Predictions of a model fitted to DFT for materials that may not exist (not first-principles results):

At the ML-HSE level, a (10-1) slab of Al$_{15}$BC$_8$S$_8$ (space group C2, monoclinic) (from the bulk band edges) shows an ionization energy of 6.14 eV.
According to ML-r2SCAN+U, a (100) slab of MnFe(SbO$_4$)$_2$ (space group Pmn2$_1$, orthorhombic) (from the bulk band edges) has an ionization energy of 7.35 eV.
At the ML-r2SCAN+rVV10 level, the (131) surface of MgSr5Te6 (space group C2/m) (from the bulk band edges) shows an ionization energy of 4.66 eV.
At the ML-r²SCAN level, a (010) slab of YMgScS$_4$ (space group Imma, orthorhombic) (from the bulk band edges) shows an ionization energy of 6.12 eV.
According to ML-HSE, a (010) slab of Mn$_3$ClF$_5$ (space group Cmmm, orthorhombic) (from the bulk band edges) has an ionization energy of 7.16 eV.
According to ML-HSE, a (11-20) slab of corundum-type Co$_2$O$_3$ (from the bulk band edges) has an ionization energy of 7.93 eV.
At the ML-HSE level, a (301) slab of Rb$_4$Mn$_3$F$_{10}$ (space group I4/mmm, tetragonal) (from the bulk band edges) shows an ionization energy of 5.78 eV.
According to ML-r2SCAN+rVV10, a (101) slab of Si$_3$O$_4$N$_2$H$_2$ (space group I-42m, tetragonal) (from the bulk band edges) has an ionization energy of 7.59 eV.
At the ML-r²SCAN level, a (001) slab of ZnP (space group Pbca, orthorhombic) (from the bulk band edges) shows an ionization energy of 4.79 eV.
At the ML-HSE level, a (100) slab of Mn$_3$(PO$_4$)$_2$ (space group P222$_1$, orthorhombic) (from the bulk band edges) shows an ionization energy of 7.35 eV.
According to ML-HSE, the (111) surface of Tl2TeBr6 (space group Fm-3m) (from the bulk band edges) has an ionization energy of 6.80 eV.
According to ML-HSE, a (10-10) slab of CuScO$_2$ (space group P6$_3$/mmc, hexagonal) (from the bulk band edges) has an ionization energy of 5.76 eV.